Approximate values from a learned model for real and hypothetical materials (not first-principles results).

Calculations on a vacancy on the fluorine sublattice (V_F) in CaB₅O₇F₃ [Cmc2₁, no. 36] with ML-DD-RSH-CAM (remark: further charges may be stable) yield a (+1/0) CTL above the VBM of 7.93 eV.
With ML-DD-RSH-CAM, we obtain for a germanium self-interstitial (Geᵢ) in Al₂GeO₅ [Pnnm, no. 58] (remark: further charges may be stable) a (+1/0) CTL above the VBM of 6.22 eV.
Calculations on Ni on Mo's site in Mo2SeS3 [P3m1] with ML-r2SCAN+rVV10 with HSE06 band edges (remark: further charges may be stable) yield a (+1/0) CTL above the VBM of 0.14 eV.
Calculations on an aluminum-on-phosphorus antisite defect (Al_P) in CdAl₄As₃PSe [R3m, no. 160] with ML-r2SCAN with HSE06 band edges (remark: further charges may be stable) yield a (+1/0) CTL above the VBM of 0.72 eV.
Calculations on a bromine dopant on a sulfur site (Br_S) in Zn₂RhIr₃S₈ [P4̄3m, no. 215] with ML-DD-RSH-CAM (remark: further charges may be stable) yield a (+1/0) CTL above the VBM of 1.59 eV.
Calculations on F on O's site in BaBi2In2O7 [P42/mnm] with ML-HSE06 (remark: further charges may be stable) yield a (+1/0) CTL above the VBM of 3.03 eV.
With ML-r2SCAN with HSE06 band edges, we obtain for Ga on Tl's site in Tl3GaO6 [R-3] (remark: further charges may be stable) a (+1/0) CTL above the VBM of 0.34 eV.
Calculations on P vacancy in Sr3Si8P14 [P21212] with ML-r2SCAN with HSE06 band edges (remark: further charges may be stable) yield a (+1/0) CTL above the VBM of 0.84 eV.
With ML-r2SCAN, we obtain for a vacancy on the oxygen sublattice (V_O) in La₃InO₆ [R3̄, no. 148] (remark: further charges may be stable) a (+1/0) CTL above the VBM of 3.24 eV.
Calculations on an interstitial hydrogen atom (Hᵢ) in sodium aluminum tungstate (NaAlW₂O₈) [P2/c, no. 13] with ML-HSE06 (remark: further charges may be stable) yield a (+1/0) CTL above the VBM of 3.83 eV.
Calculations on a dysprosium dopant on a zinc site (Dy_Zn) in BeZnGe₂As₄ [I4̄, no. 82] with ML-HSE06 (remark: further charges may be stable; 4f levels left out) yield a (+1/0) CTL above the VBM of 1.21 eV.
With ML-DD-RSH-CAM, we obtain for interstitial U in U2Ca4O9 [P-3c1] (remark: further charges may be stable) a (+1/0) CTL above the VBM of 4.28 eV.
With ML-HSE06, we obtain for a chromium dopant on a magnesium site (Cr_Mg) in Mg₃ZnO₄ [Pm3̄m, no. 221] (remark: further charges may be stable) a (+1/0) CTL above the VBM of 3.13 eV.
With ML-HSE06, we obtain for Se on P's site in ZnP2 [P43212] (remark: further charges may be stable) a (+1/0) CTL above the VBM of 1.66 eV.
With ML-HSE06, we obtain for a silicon-on-germanium antisite defect (Si_Ge) in GeSi₂P₄ [C2/m, no. 12] (remark: further charges may be stable) a (+1/0) CTL above the VBM of 0.02 eV.
Calculations on a magnesium-on-zinc antisite defect (Mg_Zn) in HfMgZn₂Te₃S₂ [P1̄, no. 2] with ML-r2SCAN+rVV10 with HSE06 band edges (remark: further charges may be stable) yield a (+1/0) CTL above the VBM of 0.01 eV.
With ML-r2SCAN with HSE06 band edges, we obtain for a fluorine dopant on an oxygen site (F_O) in silver orthogermanate (Ag₄GeO₄) [P1̄, no. 2] (remark: further charges may be stable) a (+1/0) CTL above the VBM of 1.20 eV.
With ML-r2SCAN with HSE06 band edges, we obtain for a phosphorus dopant on a silicon site (P_Si) in Cu₂HgSiSe₂S₂ [Fmm2, no. 42] (remark: further charges may be stable) a (+1/0) CTL above the VBM of 1.26 eV.
Calculations on Tm on Cd's site in Mg2CdSe3 [Cc] with ML-r2SCAN+rVV10 with HSE06 band edges (remark: further charges may be stable; 4f levels left out) yield a (+1/0) CTL above the VBM of 2.85 eV.
Calculations on a Sm-on-Sc antisite defect in samarium scandium oxide [Pnma] with ML-r2SCAN with HSE06 band edges (remark: further charges may be stable; 4f levels left out) yield a (+1/0) CTL above the VBM of 0.54 eV.
Calculations on a tantalum dopant on a hafnium site (Ta_Hf) in Y₄Hf₃O₁₂ [P1̄, no. 2] with ML-r2SCAN with HSE06 band edges (remark: further charges may be stable) yield a (+1/0) CTL above the VBM of 4.74 eV.
With ML-r2SCAN with HSE06 band edges, we obtain for a titanium dopant on a zinc site (Ti_Zn) in ZnTmGaO₄ [Cmcm, no. 63] (remark: further charges may be stable; 4f levels left out) a (+1/0) CTL above the VBM of 3.78 eV.
With ML-HSE06, we obtain for Cl on O's site in YScO3 [Pnma] (remark: further charges may be stable) a (+1/0) CTL above the VBM of 5.59 eV.
With ML-HSE06, we obtain for a fluorine dopant on an oxygen site (F_O) in silicon pyrophosphate (SiP₂O₇) [P6₃/m, no. 176] (remark: further charges may be stable) a (+1/0) CTL above the VBM of 4.78 eV.
With ML-r2SCAN with HSE06 band edges, we obtain for an oxygen self-interstitial (Oᵢ) in calcium orthoborate (Ca₃(BO₃)₂) [Pnnm, no. 58] (remark: further charges may be stable) a (+1/0) CTL above the VBM of 0.67 eV.
Calculations on Tb on Cd's site in Mg2Cd3Se5 [I-4m2] with ML-HSE06 (remark: further charges may be stable; 4f levels left out) yield a (+1/0) CTL above the VBM of 2.24 eV.
With ML-r2SCAN+rVV10 with HSE06 band edges, we obtain for a cobalt dopant on a tungsten site (Co_W) in tungsten disulfide (WS₂) [P6₃/mmc, no. 194] (remark: further charges may be stable) a (+1/0) CTL above the VBM of 0.14 eV.
With ML-r2SCAN with HSE06 band edges, we obtain for an oxygen self-interstitial (Oᵢ) in PrNd₉Y₂O₁₈ [R3, no. 146] (remark: further charges may be stable; 4f levels left out) a (+1/0) CTL above the VBM of 0.64 eV.
Calculations on a titanium dopant on an aluminum site (Ti_Al) in aluminum nitride (AlN) [P6₃mc, no. 186] with ML-r2SCAN with HSE06 band edges (remark: further charges may be stable) yield a (+1/0) CTL above the VBM of 3.82 eV.
Calculations on a germanium-on-cesium antisite defect (Ge_Cs) in CsGeH₃ [R3m, no. 160] with ML-DD-RSH-CAM (remark: further charges may be stable) yield a (+1/0) CTL above the VBM of 2.11 eV.
With ML-HSE06, we obtain for I on Se's site in SnSe2 [Ibam] (remark: further charges may be stable) a (+1/0) CTL above the VBM of 1.41 eV.
With ML-r2SCAN+rVV10 with HSE06 band edges, we obtain for an interstitial sodium atom (Naᵢ) in molybdenum diselenide (MoSe₂) [P6₃/mmc, no. 194] (remark: further charges may be stable) a (+1/0) CTL above the VBM of 1.32 eV.